Surrogate-model predictions for materials that may not exist:

When IrCu3 (I4/mmm, No. 139) is calculated with ML-r²SCAN, the imaginary part of the interband dielectric function at 0.75 eV is 59.
When LaYMg2 (P4/mmm, No. 123) is calculated with ML-r²SCAN, the imaginary part of the interband dielectric function at 0.75 eV is 35.
We ran ML-r²SCAN on La2SnRu7Ge (P-3m1, No. 164) and found that its imaginary part of the interband dielectric function at 0.75 eV is 57.
We ran ML-r²SCAN on ordered Al0.5Ga0.5Au3 (C2/m, No. 12) and found that its imaginary part of the interband dielectric function at 0.75 eV is 53.
We ran ML-r²SCAN on Sc4Ir2BTi (R-3m, No. 166) and found that its imaginary part of the interband dielectric function at 0.75 eV is 41.
We ran ML-r²SCAN on CaInCoGe5 (Imm2, No. 44) and found that its imaginary part of the interband dielectric function at 0.75 eV is 46.
We ran ML-r²SCAN on BaLa26In9Sn2 (P4/mmm, No. 123) and found that its imaginary part of the interband dielectric function at 0.75 eV is 50.
We ran ML-r²SCAN on La2AgGa3Al4 (P-4m2, No. 115) and found that its imaginary part of the interband dielectric function at 0.75 eV is 55.
We ran ML-r²SCAN on Zr3NiIr8 (P2/c) and found that its imaginary part of the interband dielectric function at 0.75 eV is 66.
When CuZn2Al (R3, No. 146) is calculated with ML-r²SCAN, the imaginary part of the interband dielectric function at 0.75 eV is 57.
When EuIr2Si2 (P4/nmm, No. 129) is calculated with ML-r²SCAN, the imaginary part of the interband dielectric function at 0.75 eV is 51.
When ZrAl14ZnNi3Sn (P-6m2) is calculated with ML-r²SCAN, the imaginary part of the interband dielectric function at 0.75 eV is 91.
We ran ML-r²SCAN on PuMoB4 (Pbam, No. 55) and found that its imaginary part of the interband dielectric function at 0.75 eV is 38.
We ran ML-r²SCAN on HfAs2Mo3 (P4/mmm) and found that its imaginary part of the interband dielectric function at 0.75 eV is 44.
We ran ML-r²SCAN on Ta6VRePd2 (P2, No. 3) and found that its imaginary part of the interband dielectric function at 0.75 eV is 71.
We ran ML-r²SCAN on Pt2Ag3Zn4 (C2/m, No. 12) and found that its imaginary part of the interband dielectric function at 0.75 eV is 48.
We ran ML-r²SCAN on Mg3Nb2AuGa3 (P-62m, No. 189) and found that its imaginary part of the interband dielectric function at 0.75 eV is 38.
When Cu2CdGeTe4 (I-42m) is calculated with ML-r2SCAN+rVV10, the imaginary part of the interband dielectric function at 0.75 eV is 6.
When La3Ir2PdZn3 (P-62m, No. 189) is calculated with ML-r²SCAN, the imaginary part of the interband dielectric function at 0.75 eV is 56.
We ran ML-r²SCAN on Ca2Ir3O8 (R-3m) and found that its imaginary part of the interband dielectric function at 0.75 eV is 7.
We ran ML-r²SCAN on Nb3Cu4BiOs5 (P-4, No. 81) and found that its imaginary part of the interband dielectric function at 0.75 eV is 37.
We ran ML-r²SCAN on Mg3Rh2Ga (P4/mmm, No. 123) and found that its imaginary part of the interband dielectric function at 0.75 eV is 55.
We ran ML-r²SCAN on Mg5CuGa2 (Pbam, No. 55) and found that its imaginary part of the interband dielectric function at 0.75 eV is 89.
We ran ML-r²SCAN on CaPdPtIn (P-6m2) and found that its imaginary part of the interband dielectric function at 0.75 eV is 43.